Predictions of a model fitted to DFT for known or invented materials

Be(0001) bonded to SnO2(100) | ML-r2SCAN+rVV10 (remark: this method failed a lab check) | work of separation W_sep: 2.86 J/m2
monoclinic zinc pyrovanadate (C2/c), silicon-for-vanadium substitution (Si(V)) | an ML model of the study of a defect (r2SCAN, against HSE06's band edges) (remark: further charges may be stable) | ΔE_f of the defect at midgap under optimal growth conditions for its formation: 0.98 eV
orthorhombic Y2Mg2In2B2O11 (Pnma) | ML-r2SCANh | formation energy from the elements: -2.88 eV per atom
tetragonal YSi2(001) contact to SiO2(001) (P4_12_12) | ML-r2SCAN+rVV10 with HSE06 band edges (remark: this method failed a lab check) | Φ_Bn: 2.95 eV